# Surrogate-model predictions for known or invented materials (not calculations)

With ML-r2SCAN0, we obtain for Cs4Sr3CaTl4O12 in P-62m a static dielectric constant of 11.9.
With ML-r2SCAN, we obtain for ZnMnKS4 in Imma a formation energy of -0.87 eV per atom.
Calculations on Si0.45Y0.26Al0.17Ti0.12OxNy glass (N/(N+O) = 0.16) with an ML model of a learned potential yield a density of 3.47 g/cm³.
Calculations on amorphous Sb28Ge25Se47 with ML-r2SCAN with HSE06's shift (remark: a learned potential made the glass; this method failed a lab check) yield a predicted Tauc gap of 0.78 eV.
With ML-r2SCAN with HSE06 band edges, we obtain for TiAl3 on AlP(001) (remark: this method failed a lab check) an electron barrier of 0.48 eV.
Calculations on SrCaIn6Si2Pd13(112) surface in I4mm with ML-r2SCAN yield a surface energy of 1.09 J/m².
Calculations on Nb2W3Mo2 in C2/m with ML-r2SCAN yield a formation energy of -0.06 eV per atom.
With ML-PBEsol, we obtain for Tl2Sb2O(VO4)2(010) surface in P2_1/c an ionization potential of 5.21 eV.
Calculations on BaFeF5 in P2_1/c with ML-r2SCAN+U and HSE06 yield a static dielectric constant of 10.0.
With ML-r2SCAN, we obtain for Ca2Zr2AsN3(110) surface in Cmc2_1 an ionization potential of 3.54 eV.
With ML-r2SCAN+rVV10, we obtain for Sr3Ga2 in R-3 a plasma frequency of 1.78 eV.
Calculations on the (10-14) surface of Hf2CP in R-3m with an ML model of the study of adsorption in HSE06 (starting from r2SCAN's structures) yield an adsorption energy of O by HSE06 of -0.16 eV.
With ML-r2SCAN+rVV10, we obtain for Pb(001) bonded to VN(110) (rock salt structure) (remark: this method failed a lab check) a work of separation of 1.42 J/m².
With ML-r2SCAN+rVV10, we obtain for Sr6Y2Al4O15 in C2 a predicted band gap of 4.81 eV.
Calculations on Cs8Ga27As19(10-14) surface in R3 with ML-r2SCAN+rVV10 yield a surface energy of 0.65 J/m².
Calculations on a neutral Ti vacancy (V_Ti) in Co2Ti3N3 in I4/mmm (Ti-rich limit) with ML-r2SCAN yield a formation energy of 4.08 eV.